Estimates, from a fitted model

Columns: ML-estimated energy gap [eV]; ML-estimated atomic volume [Å³]; ML-estimated Debye temperature [kelvin]; ML-estimated relative permittivity
RbZnTe3Er (space group Cmcm, no. 63) 1.77 33.7 157 11.9
Ru0.96Rh0.04Te2 0.31 21.7 327 23.3
Ba14Cd3Mo3Se20S6 1.66 30.1 185 12.7
ZnGaBiTe4 0.67 31.5 175 23.6
In2Ge2SeS4 1.77 23.0 221 21.1
SrAgSb3S6 1.56 24.4 214 42.0
EuB(PSe4)2 1.79 25.8 168 9.8
Nd6MgSi2As0.05Se13.95 2.03 24.9 239 16.3